Estimates for ideal, clean interfaces

Crystal & Theory & W_sep [J/m2] \\
\hline
Hf₂S(0001) [P6₃/mmc] on ZrB₁₂(111) [Fm3̄m] & ML-r²SCAN+rVV10 & 6.32 \\
TaSi₂(101̄1) [P6₄22] on Ta₂B(101) [I4/mcm] & ML-r²SCAN+rVV10 & 4.57 \\